At ambient conditions the ML-estimated volume per atom V₀ of FeIr$_2$Se$_2$ is 16.39 Å³ per atom.